A fitted model's guesses for materials that may not exist

We ran ML-r²SCAN on Mg2AlCo2B10W (space group P3m1) and found that its bulk modulus is 217 GPa. When RhSBr (space group P2₁/m, monoclinic) is calculated with ML-r²SCAN, the bulk modulus is 27 GPa. We ran ML-r2SCAN+rVV10 on AlO(OAg) (space group P2₁/c, monoclinic) and found that its bulk modulus is 122 GPa. We ran ML-r2SCAN+rVV10 on La₆In₂Se₉S₃ (space group P2₁/m, monoclinic) and found that its bulk modulus is 62 GPa.